These calculated values have been blurred a little, so none is exact

bulk hexagonal BN, Al atom occupying a B site paired with Al in place of one B atom / approximate HSE06 (remark: Al_B–Al_B(0) has rearranged away from the named sites) / binding energy (positive if they attract) (between neutral defects): 0.42 eV
zinc-blende ZnS, nearest-neighbour configuration of one Na atom in place of a host Zn atom and a vacancy left by a missing Zn atom / approximate HSE06 (remark: Na_Zn–v_Zn can rearrange into a lower defect) / pair binding energy at total charge -3: -1.04 eV
θ-Al2O3, single O vacancy in the first coordination shell of a single Ga atom replacing Al / approximate HSE06 / distance of the -1/-2 level below the conduction band: 0.5 eV
3C-SiC, single H interstitial with one C atom in place of a host Si atom as its nearest neighbour / approximate HSE06 / fixed-charge binding energy (q = 0): 1.99 eV
HfZrO4 in Pc, Sr_Hf-V_O complex, an ordered alloy / approximate HSE06 / -2/-4 level relative to the VBM: 5.52 eV
monoclinic ZrO2 in P21/c, complex of substitutional La on the Zr sublattice and a Ta atom occupying a Zr site / approximate HSE06 / transition level above valence band (+1/0): 1.19 eV
ZB GaAs, carbon in place of one arsenic atom paired with magnesium substituting for gallium / approximate HSE06 / binding energy (positive if they attract) (between neutral defects): -0.18 eV
bixbyite Y2O3, Ca replacing an Y atom next to F replacing an O atom / approximate HSE06 (remark: a level of Ca_Y–F_O(-1) may be missing) / transition level above valence band (-1/-2): 5.57 eV
α-quartz SiO2, O_i interstitial beside hafnium replacing a silicon atom / approximate HSE06 / energy of the -1/-2 transition above the valence band top: 4.22 eV
wurtzite ZnO, Al occupying one Zn site in the first coordination shell of In occupying one Zn site / approximate HSE06 / neutral complex dissociation energy: -0.16 eV
hexagonal La2O3, vacancy of La next to a vacancy of O / approximate HSE06 / -2/-3 charge-state transition energy above the VBM: 4.33 eV
bixbyite In2O3, Ti-on-In substitution immediately neighbouring the Sn_In substitutional defect / approximate HSE06 / binding energy (positive if they attract) (Sn_In(+1) + Ti_In(+1) → Sn_In–Ti_In(+2)): -0.41 eV
wurtzite AlN, Be on Al's site next to Ca on Al's site / approximate HSE06 / neutral-state association energy: 0.41 eV
WSe2, interstitial Si with charge 0, bulk 2H / approximate HSE06 / activation energy for migration (within the (0 0 1) plane): 1.46 eV
LiTaO3 in R3c, interstitial Zn diffusion, rhombohedral, charge +2 / approximate r2SCAN / migration energy (within the (0 0 1) plane): 1.59 eV
monoclinic HfO2 in P21/c, C_O-Sn_Hf complex / approximate HSE06 (remark: some electrons of C_O–Sn_Hf(-4) may be the host's own) / binding energy (positive if they attract) (C_O(-2) + Sn_Hf(-2) → C_O–Sn_Hf(-4)): -1.36 eV